Estimates, from a fitted model

The ML-estimated formation energy of Ga3C8 (room temperature) is 0.40 eV/atom.